Output of a DFT surrogate for materials that may not exist.

NaHoSe2 (sodium holmium selenide) (space group R-3m, no. 166) by ML-r²SCAN+rVV10 (remark: 4f levels left out) => predicted aV (lowest direct gap) 1.38 eV